{"compound": "Cu4PtZn4", "space_group": "I4/mmm, No. 139", "method": "ML-r2SCAN", "predicted bandgap energy [eV]": 0.00}